Estimates, from a fitted model

Columns: ML-estimated lattice thermal conductivity [W m⁻¹ K⁻¹]; ML-estimated bulk modulus [GPa]; ML-estimated Debye temperature [K]; ML-estimated melting point [kelvin]; ML-estimated thermal conductivity [W/(m K)]
PbSSe$_4$Zn$_4$: 2.0, 45.8, 210, 1289, 1.0
Bi$_2$Mg$_2$Sr (P$\bar{3}$m1, #164): 3.9, 36.3, 220, 1244, 3.7
Cu$_2$GeOS$_2$: 3.0, 76, 320, 1043, 1.2
Zn$_{2.1}$Cd$_{0.9}$P$_2$ (P4$_2$/nmc, #137): 1.7, 70, 290, 1199, 2.3
Ag$_{1.13}$Cu$_{1.87}$PS$_4$ (Pmn2$_1$, #31): 0.9, 79, 280, 1052, 0.75
Ca3GdP3: 2.4, 59, 340, 1866, 2.1
Mo$_{0.71}$W$_{0.29}$O$_2$: 21, 235, 520, 1886, 12
Bi$_{1.24}$Te$_{1.7}$Sb$_{0.76}$Se$_{1.3}$ (R$\bar{3}$m, #166): 1.0, 43.8, 170, 905, 0.9
AlBa$_3$Sb$_3$: 0.9, 30.4, 180, 1413, 0.8
Eu0.54Co4Sb11.04N0.96: 2.7, 94, 280, 1116, 2.9
Pr$_{0.9}$Fe$_{3.6}$Zr$_{0.4}$Sb$_{12}$ (Im$\bar{3}$, #204): 1.2, 90, 300, 1220, 1.4
Rb$_{0.002}$Tl$_{0.008}$Bi$_2$Se$_3$: 1.2, 40.3, 180, 988, 1.1
AsEuO: 2.8, 64, 270, 1634, 2.5
Yb0.94Fe3.95Co0.05Sb12.07: 1.2, 90, 290, 1142, 1.5
Zr5Sn3S: 4.2, 118, 310, 2164, 6.8
La$_{0.89}$Fe$_{3.2}$Ni$_{0.8}$Sb$_{12.02}$: 1.3, 87, 290, 1140, 1.4
Pt$_{0.99}$Rh$_{0.01}$As$_2$: 19, 214, 370, 1613, 15
STeTi: 3.7, 34.3, 230, 1381, 4.2
AlNi$_2$O$_2$Sb: 7.6, 116, 370, 1378, 16
BiCoHf (F$\bar{4}$3m, #216): 9, 134, 280, 1717, 9
Eu$_{0.96}$Fe$_{3.3}$Ru$_{0.7}$Sb$_{11.94}$: 1.5, 89, 270, 1162, 1.5
CaCeZn2Sb3: 1.3, 50.0, 220, 1278, 1.3
RuGe$_{0.29}$Sb$_2$Te$_{0.71}$: 1.6, 88, 260, 1218, 2.3
CsHgNdTe$_3$: 0.52, 20.8, 130, 1185, 0.50